Machine-learning estimates.

Calculations on the (-111) surface of P8H11GeO7 (P-1) (from the bulk band edges) with ML-HSE06 yield an ionization potential of 6.18 eV.
With ML-r²SCAN+U, we obtain for the (10-2) face of NiAu2InO6 (C2/c) (from the bulk band edges) an ionization potential of 6.60 eV.
Calculations on the (001) face of AuVCl6 (P-1) (from the bulk band edges) with ML-r²SCAN+U+rVV10 yield an ionization potential of 7.38 eV.
Calculations on the (0001) surface of MnS2O6F2 (P-3) (from the bulk band edges) with ML-HSE06 yield an ionization potential of 8.16 eV.
Calculations on the (10-11) face of Na2Hf(OH)6 (R-3) (from the bulk band edges) with ML-HSE06 yield an ionization potential of 6.50 eV.
Calculations on the (301) face of LaMg2VO6 (Pnma) (from the bulk band edges) with ML-HSE06 yield an ionization potential of 7.61 eV.
Calculations on the (100) face of Sr2BN2F (Pnma) (from the bulk band edges) with ML-HSE06 yield an ionization potential of 3.63 eV.
With ML-HSE06, we obtain for the (011) face of Ra2Y4CoNiO10 (Pnma) (from the bulk band edges) an ionization potential of 4.55 eV.
Calculations on the (100) surface of Na2AlGaO4 (I-4) (from the bulk band edges) with ML-r2SCAN yield an ionization potential of 7.10 eV.
With ML-HSE06, we obtain for the (110) surface of Cs2RbFe(CN)6 (P21/c) (from the bulk band edges) an ionization potential of 7.73 eV.
With ML-r2SCAN, we obtain for the (11-1) face of KBiS2 (C2/c) (from the bulk band edges) an ionization potential of 4.53 eV.
With ML-r2SCAN, we obtain for the (031) face of BaSi6ON8 (Imm2) (from the bulk band edges) an ionization potential of 5.99 eV.
Calculations on the (102) surface of PbV3O8 (P-1) (from the bulk band edges) with ML-r²SCAN+U yield an ionization potential of 6.21 eV.
Calculations on the (101) surface of C13H8Br2INO (P-1) (from the bulk band edges) with ML-r2SCAN yield an ionization potential of 5.79 eV.
With ML-HSE06, we obtain for the (001) face of LaBi2O4Br (P4/mmm) (from the bulk band edges) an ionization potential of 7.38 eV.
With ML-r2SCAN, we obtain for the (10-10) face of Ho2O2S (P-3m1) (from the bulk band edges) (remark: 4f levels left out) an ionization potential of 6.36 eV.
Calculations on the (100) face of Rb2LaPuO6 (P-1) (from the bulk band edges) with ML-HSE06 yield an ionization potential of 5.08 eV.
With ML-r²SCAN+rVV10, we obtain for the (011) face of Na3SbSe4 (Pnma) (from the bulk band edges) an ionization potential of 5.05 eV.
With ML-HSE06, we obtain for the (0001) face of RbK2Sc(PO4)2 (P-3m1) (from the bulk band edges) an ionization potential of 6.49 eV.
With ML-HSE06, we obtain for the (110) surface of Ba3Zn6Ge8Te10Se (P-1) (from the bulk band edges) an ionization potential of 4.69 eV.
Calculations on the (11-20) face of La3HgSiS7 (P6_3) (from the bulk band edges) with ML-r2SCAN yield an ionization potential of 4.09 eV.
With ML-r2SCAN, we obtain for the (010) face of Y2P4O13 (C222_1) (from the bulk band edges) an ionization potential of 9.33 eV.
With ML-r2SCAN, we obtain for the (101) surface of In2AsP (I-42d) (from the bulk band edges) an ionization potential of 4.98 eV.
Calculations on the (01-18) face of KBaScPoO6 (R-3m) (from the bulk band edges) with ML-HSE06 yield an ionization potential of 7.15 eV.
Calculations on the (010) surface of MgCdSe2 (Pmc21) (from the bulk band edges) with ML-r²SCAN+rVV10 yield an ionization potential of 6.45 eV.
Calculations on the (20-1) face of Sr3Si2As4 (C2/c) (from the bulk band edges) with ML-HSE06 yield an ionization potential of 3.96 eV.
Calculations on the (310) face of Rb2PaF7 (C2/c) (from the bulk band edges) with ML-HSE06 yield an ionization potential of 9.78 eV.
With ML-r2SCAN, we obtain for the (010) face of Ni3Al4O9 (P-1) (from the bulk band edges) an ionization potential of 5.57 eV.
With ML-HSE06, we obtain for the (10-14) face of tripod kagome Gd3Mg2Sb3O14 (from the bulk band edges) an ionization potential of 7.24 eV.
With ML-HSE06, we obtain for the (100) face of Sr2TaN3 (C2/c) (from the bulk band edges) an ionization potential of 3.06 eV.
With ML-r2SCAN, we obtain for the (10-10) surface of Ge9N10 (P63/m) (from the bulk band edges) an ionization potential of 5.52 eV.
Calculations on the (11-2) face of Ag8SnGe3Se4S8 (Pm) (from the bulk band edges) with ML-r²SCAN+rVV10 yield an ionization potential of 5.83 eV.